According to ML-DFT (r2SCAN), a dilute Si solute in Fe (P4132) has an E_sol relative to the pure solute element of -0.98 eV.

At the ML-DFT (r2SCAN) level, a V_O (q = 0) center in CdBeO2 (I-42d) (O-rich limit) shows a defect formation energy of 4.17 eV.